{"compound": "(SiO₂)₀.₇₅₃(Al₂O₃)₀.₁₇₆(TiO₂)₀.₀₇₁ glass", "method": "an ML model of a learned potential", "density [g/cm³]": 2.34}
{"compound": "Si₀.₅₉Al₀.₂₅La₀.₁₆O₁.₀₃₂N₀.₅₀₈ glass", "method": "an ML model of a learned potential", "density [g/cm³]": 3.48}